At the ML-DFT-HSE06 level, ZnH2 (I-42d, no. 122) shows a predicted band gap of 4.6 eV.
According to ML-DFT-HSE06, Ag2HgSiS4 (I-42m, no. 121) has a predicted band gap of 1.5 eV.
At the ML-DFT-HSE06 level, Mg6Cd2SeS7 (I4/mmm, no. 139) shows a predicted band gap of 1.8 eV.
According to ML-DFT-HSE06, CoCrSe4 (C2/m, no. 12) has a predicted band gap of 0.0 eV.
At the ML-DFT-HSE06 level, Sr7Hf(BO3)6 (R-3) shows a predicted band gap of 6.1 eV.
At the ML-DFT-HSE06 level, CaGa2Sb2 (P63/mmc, no. 194) shows a predicted band gap of 0.0 eV.
At the ML-DFT-HSE06 level, MgCu2Zn2Se5 (I-4m2) shows a predicted band gap of 0.0 eV.
According to ML-DFT-HSE06, Mn2Cr3V(AsO4)6 (P1, no. 1) has a predicted band gap of 2.2 eV.
According to ML-G0W0 with spin-orbit coupling, Y2BBrF6 (Cmmm, no. 65) has a predicted band gap of 4.8 eV.
At the ML-DFT-HSE06 level, LaRhPtP2 (P4/nmm, no. 129) shows a predicted band gap of 0.0 eV.
According to ML-DFT-HSE06, Ag2S2Se (P-3) has a predicted band gap of 0.5 eV.
At the ML-DFT-HSE06 level, Zr6Sb2Pb2O11 (R3m, no. 160) shows a predicted band gap of 0.1 eV.
At the ML-DFT-HSE06 level, FeTi2NbO8 (Amm2, no. 38) shows a predicted band gap of 3.2 eV.
At the ML-DFT-HSE06 level, Ag2ScSbO5 (C2/c, no. 15) shows a predicted band gap of 2.4 eV.
At the ML-DFT-HSE06 level, CsAmO4 (P4/nbm, no. 125) shows a predicted band gap of 2.1 eV.
According to ML-DFT-HSE06, Mn2HfSi2O9 (Cm, no. 8) has a predicted band gap of 3.3 eV.
At the ML-DFT-HSE06 level, TlGeH (Cmcm, no. 63) shows a predicted band gap of 0.0 eV.
At the ML-DFT-HSE06 level, Sr2AcNbO6 (Cmc21) shows a predicted band gap of 5.0 eV.
At the ML-DFT-HSE06 level, Pa3Pd7P4 (C2/m) shows a predicted band gap of 0.0 eV.
At the ML-DFT-HSE06 level, WMo3O2S6 (P-6m2, no. 187) shows a predicted band gap of 1.3 eV.
At the ML-DFT-HSE06 level, Cr2US4 (C2/m, no. 12) shows a predicted band gap of 0.2 eV.
At the ML-DFT-HSE06 level, Al2InCu3P6Se18 (C2/c, no. 15) shows a predicted band gap of 1.9 eV.
According to ML-DFT-HSE06, Sr2ScRhO5 (Cmc21) has a predicted band gap of 2.9 eV.
According to ML-DFT-HSE06, Na7Ti2AgO8 (Fmmm) has a predicted band gap of 3.8 eV.